Machine-learning estimates for real and hypothetical materials (not simulated directly)

(212) tetragonal Hg$_2$Y$_2$Li$_2$Te$_3$Se$_3$ surface (P4/mmm)
functional: ML-r2SCAN
ionization potential: 5.19 eV

CsYO2 (R-3m), (0001) surface
functional: ML-r2SCAN
ionization potential: 1.79 eV

(010) triclinic Hf$_2$Cu$_2$O$_5$ surface (P1)
functional: ML-r2SCAN
ionization potential: 5.01 eV

(0001) trigonal AlSrLiSb$_2$ surface (P3m1)
functional: ML-r²SCAN+rVV10
ionization potential: 3.62 eV

(010) orthorhombic AlHgAsS surface (Pmn2$_1$)
functional: ML-r2SCAN
ionization potential: 5.47 eV

Ge3S5 (C2/c), (110) surface
functional: ML-r²SCAN+rVV10
ionization potential: 6.20 eV

(110) tetragonal Al$_2$Be$_2$BaN$_4$ surface (P4/m)
functional: ML-r2SCAN
ionization potential: 2.04 eV

InGa3P4 (I-42m), (001) surface
functional: ML-r2SCAN
ionization potential: 5.32 eV

(010) monoclinic SnY$_2$Mg$_3$S$_4$ surface (Cm)
functional: ML-r2SCAN
ionization potential: 4.06 eV

(100) triclinic GeTeS surface (P-1)
functional: ML-r²SCAN+D4
ionization potential: 5.48 eV

(20-1) monoclinic In$_3$SbS$_4$ surface (C2/m)
functional: ML-r²SCAN+rVV10
ionization potential: 5.46 eV

(10-1) monoclinic Cs$_4$Se$_3$S$_3$ surface (P2$_1$)
functional: ML-r²SCAN+rVV10
ionization potential: 3.74 eV

MnOCl (P21/m), (001) surface
functional: ML-r²SCAN+rVV10
ionization potential: 7.16 eV

(20-1) monoclinic RbH$_2$AsO$_3$Se surface (Cm)
functional: ML-r2SCAN
ionization potential: 5.58 eV

(101) triclinic La$_3$Ge$_6$SbTe$_{12}$ surface (P-1)
functional: ML-r²SCAN+rVV10
ionization potential: 4.92 eV

MgZnBeS3 (Cc), (101) surface
functional: ML-r²SCAN+rVV10
ionization potential: 6.64 eV

(20-25) rhombohedral Cd$_2$Ca$_3$As$_2$Se$_2$ surface (R3)
functional: ML-r²SCAN+rVV10
ionization potential: 4.25 eV

Na2PtO2 (Immm), (001) surface
functional: ML-r2SCAN
ionization potential: 2.11 eV

(100) orthorhombic Zn$_3$Te$_2$O surface (Cmc2$_1$)
functional: ML-r²SCAN+rVV10
ionization potential: 5.61 eV

KLiCeS3 (P21/m), (103) surface
functional: ML-r²SCAN+rVV10
ionization potential: 5.04 eV

(110) cubic BiNaK$_2$Br$_6$ surface (Fm-3m)
functional: ML-r2SCAN
ionization potential: 6.63 eV

(211) cubic BaSi$_2$Te$_5$ surface (Fd-3m)
functional: ML-r2SCAN
ionization potential: 5.14 eV

Si4TeS3 (Pmn21), (010) surface
functional: ML-r²SCAN+rVV10
ionization potential: 4.73 eV

(121) tetragonal CdCaSi$_2$P$_4$ surface (I-4)
functional: ML-r2SCAN
ionization potential: 5.07 eV

(10-11) trigonal AlMnLiF$_6$ surface (P-31c)
functional: ML-r²SCAN+U
ionization potential: 7.01 eV

LiBaTaReO6 (P42/mmc), (001) surface
functional: ML-r2SCAN
ionization potential: 2.46 eV

(100) tetragonal Mg$_4$Sb$_2$Te surface (I-42d)
functional: ML-r²SCAN+rVV10
ionization potential: 4.85 eV

(111) triclinic BiGd$_2$LaO$_6$ surface (P1)
functional: ML-r2SCAN
ionization potential: 4.73 eV

(10-1) monoclinic Bi$_2$SrO$_4$ surface (C2/c)
functional: ML-r²SCAN+U
ionization potential: 5.14 eV

(110) tetragonal Co$_2$MgF$_6$ surface (P4$_2$/mnm)
functional: ML-r2SCAN
ionization potential: 5.80 eV

(100) orthorhombic Sc$_2$S$_3$ surface (Fddd)
functional: ML-r²SCAN+rVV10
ionization potential: 5.85 eV

(011) orthorhombic Be$_3$B$_2$O$_6$ surface (Pnnm)
functional: ML-r2SCAN
ionization potential: 7.42 eV